Q: What does ML-r2SCAN+rVV10 give for a-SnO2–In2O3–MgO (42.2 mol% SnO2, 20.5 mol% In2O3, 37.3 mol% MgO) (remark: a learned potential made the glass)?
A: The mass density ρm is 5.92 g/cm^3.